Machine-learning estimates for materials that may not exist (not simulated directly)

[ML-r2SCAN] Hf2Ta3Si4 in #62: shear modulus = 118 GPa
[an ML model of a learned potential] melt-quenched amorphous S0.87Ge0.13: density = 2.15 g/cm³
[an ML model of the study of a defect (r2SCAN, against HSE06's band edges, with one trapped carrier's self-interaction removed)] Sc2Se3 in Fddd, W on Sc's site (remark: further charges may be stable): defect's formation energy in mid-gap, under the growth that favours it = 0.67 eV
[ML-r2SCAN] a-La0.77Ir0.23 (remark: a learned potential made the glass; the modulus is about 15% above a fully relaxed glass's): Young's modulus = 33.1 GPa
[ML-r2SCAN] TiRhAs in #160, at T = 300 K: isotopically pure lattice thermal conductivity = 19.2 W/(m K)
[an ML model of a dielectric-dependent hybrid+SOC] BaZr0.5Sn0.5O3/Sr0.5Pb0.5SnO3 heterostructure, strained to GdScO3 (001) (remark: this method failed a lab check): hole barrier from the first layer into the second = -0.96 eV
[an ML model of the study of adsorption in HSE06+D4 (starting from r2SCAN's structures)] LaBi7Ti16O44 in #1, (-111) slab: adsorption energy of H by HSE06+D4 = -0.13 eV
[ML-r2SCAN] melt-quenched amorphous B0.81Ba0.12Nb0.07O1.51 (remark: a learned potential made the glass): static dielectric constant = 6.23
[ML-r2SCAN] MgBe2(PO4)2 in #165 (remark: without LO-TO splitting): top optical phonon = 1200 cm⁻¹
[ML-r2SCAN+rVV10] amorphous Si29Ge3Te68 (remark: a learned potential made the glass): Young's modulus = 16.7 GPa
[ML-HSE06] gallium nitride (GaN) in #186, C on the N site (remark: further charges may be stable): transition level above valence band (0/-1) = 0.81 eV
[ML-r2SCAN] Li3BrCl2 in P1, (1-10) surface, from the bulk band edges: ionization potential = 7.41 eV
[ML-r2SCAN] RhPAs in #14: mean lattice thermal conductivity with one isotope of each element at 300 K by the Boltzmann equation in r2SCAN = 36 W/(m K)
[ML-r2SCAN+rVV10 with HSE06 band edges] alpha-NaFeO2-type potassium bismuth sulfide, Tm on the K site, in the growth limit that most favours this defect (remark: further charges may be stable): formation energy with Fermi level in mid gap = -0.24 eV
[ML-r2SCAN+U] Li2FeCl4 in Cmmm (remark: without LO-TO splitting): top optical phonon = 328 cm⁻¹
[ML-r2SCAN+rVV10 with HSE06 band edges] Sn-terminated orthorhombic perovskite-type SrSnO3(010)–Sn(100) interface: electron barrier = 0.67 eV